Rough figures, taken from calculations and perturbed at random.

With approximate r2SCAN, the migration barrier Em in the [0 1 0] direction for Au migration by the interstitial mechanism in InGaZnO4 (P2/m, ordered crystalline, charge +1) (remark: r2SCAN's barrier changed by +0.31 eV from the smaller supercell to the larger, so it may not be converged in the cell's size) is 1.3 eV.
Question: For the GaAs/Ge(110) heterojunction with O incorporated interstitially at the interface (areal density 1.46 × 10¹⁴ cm⁻²), what is the segregation energy from bulk GaAs in approximate r2SCAN? Answer: -0.7 eV.
Approximate HSE06 puts the metastable trap depth Ec − Et (0/-) for Hf on Si's site next to interstitial Na in α-quartz SiO2 (P3221) (remark: the host may rearrange around Hf_Si–Na_i(-1)) at about 1.6 eV.
Method: approximate PBE0; property: trap level Et − Ev (-/2-); structure: a complex of Zr incorporated on the Si sublattice and C incorporated on the O sublattice (Zr_Si–C_O) in α-quartz SiO2 (remark: C_O–Zr_Si(-1) has rearranged away from the named sites; C_O–Zr_Si(-2) has rearranged away from the named sites); value: about 5.4 eV.
The approximate HSE06 + SOC number for the barrier height for holes going from In0.5625Al0.4375P to In0.375Ga0.625As of the InAlP (In fraction 0.5625)/InGaAs (In fraction 0.375) interface on a (001) GaP0.5Sb0.5 substrate is -0.62 eV.
Estimated minimum energy found with respect to the nearest pair for charge 0 and defect–defect distance 4.45 Å for a complex of Nb incorporated on the Hf sublattice and N incorporated on the O sublattice (Nb_Hf–N_O) in m-HfO2 (approximate r2SCAN): 0.34 eV.
Our approximate HSE06 estimate of the migration barrier Em in the [0 0 1] direction for interstitial Sn diffusion in α-quartz GeO2 (charge state +2) is 0.13 eV.
Applied to vacancy-mediated Au diffusion on the Ti sublattice in C54 TiSi2, approximate r2SCAN gives the highest transition-state energy among solute hops as about 1.20 eV.
